# Neural-network predictions for materials that may not exist (not calculations)

When Pa2SrO6 [P-31m, no. 162] is calculated with ML-r²SCAN, the electronic permittivity is 3.9.
When a-S-Te-Ge (35 at.% Te and 11 at.% Ge, balance S) is calculated with ML-r²SCAN (remark: a learned potential made the glass), the static dielectric constant is 15.